According to ML-r²SCAN, Hf3CuAu2Ga3 (P-62m) has a C13 of 124 GPa.
At the ML-r2SCAN+rVV10 and r2SCAN level, BaAlAgS3 (P21/m) shows an electron polaron mass of 0.67 m₀.
At the ML-r2SCAN shifted to the HSE06 gap level, Sc2AlF9 (Pmc21) shows an absorption threshold for vertical transitions at α = 1 μm⁻¹ of 8.98 eV.
According to ML-r²SCAN, La12GaSn2VO24 (R-3) has a magnetization M of 0.013 μ_B/atom.
At the ML-r²SCAN level, Ca3Mg3Zr3Sn9Pd8 (I212121) shows a magnetization M of 0.000 μ_B/atom.
According to ML-r²SCAN, Ta2Co3Rh3 (Pmmm) has a cohesive energy per atom with spin-orbit coupling (SOC) of 5.91 eV per atom.
At the ML-r2SCAN+rVV10 level, P42/nmc HfO2(001) on C2/c BiVO4(010) shows a d_min (film–substrate) of 2.20 Å.
According to ML-r²SCAN, Ca2Ni4CoGa3 (P-4m2) has a total DOS at the Fermi energy of 0.539 per eV per atom.
At the ML-r²SCAN level, ordered Cd0.5Mg0.5S (I-42d) shows a hole effective mass including the polaron correction of 1.62 m₀.
At the ML-r2SCAN+rVV10 level, Sr3In2AsAu3 (C2/c) shows a bulk modulus of elasticity of 52 GPa.
According to ML-r²SCAN, CuCdAsS3 (I41/acd) has a pressure coefficient of the band gap dE_g/dP of 32 meV/GPa.
According to ML-r²SCAN, CaFeSn (P4/nmm) has a R(450 nm) of 42.7 %.
At the ML-r2SCAN+U level, EuHP4O12 (P-1) shows a Poisson's ratio ν of 0.213.
At the ML-r2SCAN+rVV10 shifted to the HSE06 gap level, CsLaMgS3 (Cmcm) shows a birefringence Δn at long wavelengths of 0.079.
At the ML-r2SCAN+U level, nickel selenite (Pnma) shows a hole effective mass along c of 4.0 m₀.
According to ML-r²SCAN, Ca3Cu4Zn4 (I-43m) has a transverse acoustic velocity of 2.23 km/s.